# Learned estimates of DFT results

According to ML-r2SCAN+rVV10 with HSE06 band edges, a SnSe(111) [Cmcm]/hexagonal Si3N4(10-10) junction has a conduction band offset E_c(SnSe) − E_c(Si3N4) of -3.46 eV. According to ML-r2SCAN+rVV10 with HSE06 band edges, a CuAlTe2(110)/TiO2(112) [I4_1/amd] junction has a conduction band offset E_c(CuAlTe2) − E_c(TiO2) of 1.58 eV. At the ML-r2SCAN+rVV10 with HSE06 band edges level, P43212 Cu2S(100) on Fm-3m TbN(100) (remark: 4f levels left out) shows a conduction band offset E_c(Cu2S) − E_c(TbN) of 0.38 eV. According to ML-r2SCAN+rVV10 with HSE06 band edges, a BaSiO3(001)/Au2O3(110) junction has a conduction band offset E_c(BaSiO3) − E_c(Au2O3) of 3.17 eV. At the ML-r2SCAN+rVV10 with HSE06 band edges level, Pm-3m CsCl(110) on F-43m CdS(110) shows a conduction band offset E_c(CsCl) − E_c(CdS) of 2.87 eV. According to ML-r2SCAN+rVV10 with HSE06 band edges, R-3m CuCrO2(1-102) on Pnma LaYO3(001), fit 3 has a conduction band offset E_c(CuCrO2) − E_c(LaYO3) of -1.65 eV. At the ML-r2SCAN+rVV10 with HSE06 band edges level, a K2O(111)/SnS2(0001) junction shows a conduction band offset E_c(K2O) − E_c(SnS2) of 2.19 eV. According to ML-r2SCAN+rVV10 with HSE06 band edges, a BaZrN2(001)/AgAlSe2(110) junction has a conduction band offset E_c(BaZrN2) − E_c(AgAlSe2) of 1.07 eV. At the ML-r2SCAN+rVV10 with HSE06 band edges level, a ZnSiAs2(100)/AlN(10-10) junction shows a conduction band offset E_c(ZnSiAs2) − E_c(AlN) of -1.46 eV. According to ML-r2SCAN+rVV10 with HSE06 band edges, Cmce P(010) on Fm-3m KCl(100), fit 2 has a conduction band offset E_c(P) − E_c(KCl) of -3.49 eV. At the ML-r2SCAN+rVV10 with HSE06 band edges level, F-43m SiGe(110) on Immm K2PtS2(001) shows a conduction band offset E_c(SiGe) − E_c(K2PtS2) of -1.17 eV. According to ML-r2SCAN+rVV10 with HSE06 band edges, a SrS2(100)/SiB3(100) junction has a conduction band offset E_c(SrS2) − E_c(SiB3) of 0.59 eV. At the ML-r2SCAN+rVV10 with HSE06 band edges level, P63/mmc WSe2(0001) on Fm-3m SrF2(111), fit 2 shows a conduction band offset E_c(WSe2) − E_c(SrF2) of -3.39 eV. At the ML-r2SCAN+rVV10 with HSE06 band edges level, a cubic CdSe(110)/ZnGeP2(110) junction shows a conduction band offset E_c(CdSe) − E_c(ZnGeP2) of -1.20 eV. According to ML-r2SCAN+rVV10 with HSE06 band edges, an YPtSb(110)/Si(100) junction has a conduction band offset E_c(YPtSb) − E_c(Si) of 0.13 eV. At the ML-r2SCAN+rVV10 with HSE06 band edges level, a PbF2(110)/Ag2BaS2(0001) junction shows a conduction band offset E_c(PbF2) − E_c(Ag2BaS2) of 1.53 eV. According to ML-r2SCAN+rVV10 with HSE06 band edges, a Ca3AsN(100)/KAs(001) junction has a conduction band offset E_c(Ca3AsN) − E_c(KAs) of 0.80 eV. At the ML-r2SCAN+rVV10 with HSE06 band edges level, a BaMoO4(001)/CuInSe2(101) junction shows a conduction band offset E_c(BaMoO4) − E_c(CuInSe2) of 1.48 eV. At the ML-r2SCAN+rVV10 with HSE06 band edges level, Pm-3m KHgF3(100) on R-3m LaCuO2(01-12) shows a conduction band offset E_c(KHgF3) − E_c(LaCuO2) of -2.77 eV. At the ML-r2SCAN+rVV10 with HSE06 band edges level, P4/nmm CaHCl(001) on R-3m CaCN2(01-12) shows a conduction band offset E_c(CaHCl) − E_c(CaCN2) of -1.09 eV. According to ML-r2SCAN+rVV10 with HSE06 band edges, a HfSe2(0001)/Ag2ZnSiS4(010) junction has a conduction band offset E_c(HfSe2) − E_c(Ag2ZnSiS4) of -1.36 eV. At the ML-r2SCAN+rVV10 with HSE06 band edges level, a Ba2Bi2O5(100)/RuSi(100) junction shows a conduction band offset E_c(Ba2Bi2O5) − E_c(RuSi) of 0.37 eV. At the ML-r2SCAN+rVV10 with HSE06 band edges level, P-3m1 Nd2O2Se(01-11) on P63mc AlN(11-20) (remark: 4f levels left out) shows a conduction band offset E_c(Nd2O2Se) − E_c(AlN) of -1.63 eV. According to ML-r2SCAN+rVV10 with HSE06 band edges, a Ca4Sb2O(001)/orthorhombic SrZrO3(001) junction has a conduction band offset E_c(Ca4Sb2O) − E_c(SrZrO3) of 0.00 eV. At the ML-r2SCAN+rVV10 with HSE06 band edges level, F-43m Li2AgSb(110) on Pnma CuSbS2(001) shows a conduction band offset E_c(Li2AgSb) − E_c(CuSbS2) of 0.59 eV. According to ML-r2SCAN+rVV10 with HSE06 band edges, a SiS2(110)/InN(11-20) junction has a conduction band offset E_c(SiS2) − E_c(InN) of 1.70 eV. According to ML-r2SCAN+rVV10 with HSE06 band edges, an YPtSb(110)/Bi2O3(010) junction, coincidence cell 2 has a conduction band offset E_c(YPtSb) − E_c(Bi2O3) of -0.01 eV. According to ML-r2SCAN+rVV10 with HSE06 band edges, an InBr(110)/Bi2Se3(0001) junction has a conduction band offset E_c(InBr) − E_c(Bi2Se3) of 2.01 eV. At the ML-r2SCAN+rVV10 with HSE06 band edges level, a Be2C(111)/hexagonal GaN(11-20) junction shows a conduction band offset E_c(Be2C) − E_c(GaN) of 0.59 eV. According to ML-r2SCAN+rVV10 with HSE06 band edges, a cubic ZrO2(110)/AlInAs2(112) [zincblende (110)] junction has a conduction band offset E_c(ZrO2) − E_c(AlInAs2) of 0.07 eV. At the ML-r2SCAN+rVV10 with HSE06 band edges level, a cubic HfO2(110)/CaCN2(01-12) junction shows a conduction band offset E_c(HfO2) − E_c(CaCN2) of -0.40 eV. At the ML-r2SCAN+rVV10 with HSE06 band edges level, a KF(100)/SnO2(110) junction, coincidence cell 2 shows a conduction band offset E_c(KF) − E_c(SnO2) of 4.81 eV.